ML-r2SCAN predicts that orthorhombic Ag$_3$CrO$_6$ (Cmc2$_1$) has a modulus of rigidity of 16.6 GPa.